1. ZrO2(100) (P42/nmc)/CuGaS2(101) (I-42d) heterostructure: ML-r²SCAN+rVV10 with HSE06 band edges valence band offset (film relative to the substrate) -2.91 eV
2. Mg2Si(111) (Fm-3m)/Lu2Si2O7(010) (C2/m) heterostructure: ML-r²SCAN+rVV10 with HSE06 band edges valence band offset (film relative to the substrate) 4.67 eV
3. SrBiO3(10-1) (P21/c)/Li3P(10-11) (P63/mmc) heterostructure: ML-r²SCAN+rVV10 with HSE06 band edges valence band offset (film relative to the substrate) -0.49 eV
4. YTaO4(001) (P2/c)/SrTiO3(110) (Pm-3m) heterostructure: ML-r²SCAN+rVV10 with HSE06 band edges valence band offset (film relative to the substrate) -0.63 eV